Estimates, from a fitted model

ML-estimated electronic permittivity:
MnNi2F6: 2.2
Yb3Ga5O12 [Ia-3d]: 3.6
GaZn2O4: 3.6
SbH3: 4.3
Ge3(BS3)4 [I-43d]: 4.8
Ge2Gd2Te4Se: 19
CsGeF3: 2.4
KGa(CSb)4: 6.9
Ho2CuO4 [I4/mmm]: 5.8
LaBSe3: 6.8
Al0.01Tb0.99I3: 4.4
SrMgSO: 3.9
Ba7CrSi4O18: 3.1
Na2ZnS2: 3.9
Al2Sn9N14: 6.2
Rb7Sc2Cl13: 2.5
Mn0.58Mg0.42As2 [I4122]: 13
TlP5O14 [P21/c]: 2.6
indium(III) chloride [C2/m]: 3.1
Al0.566Fe2.264O4: 5.2
Sm2Mn4O11: 5.6
LaPt2IBr2: 6.2
Sm2Ga2NiWO10: 4.4
BaLu2O4: 3.9
BiNd0.9O6Pr2.1: 5.0
Al0.3In0.7N: 5.6
Ba2Ni2Fe12O22: 5.2
SrTbAlO4: 3.7
K0.1Rb0.9Br [Fm-3m]: 2.3
BaNb2Bi2O9: 5.9
PSb: 24
Cl0.69Te0.31: 4.9